Machine-learning estimates, not calculations

Pb(111) grown on CaPtF$_6$(01-12) by ML-estimated r²SCAN+rVV10 (remark: this method failed a lab check: work of separation) → work of separation 0.73 J/m²
Ti$_5$Te$_4$(110) grown on Ca$_3$V$_2$O$_8$(100) by ML-estimated r²SCAN+rVV10 (remark: this method failed a lab check: work of separation) → work of separation 0.96 J/m²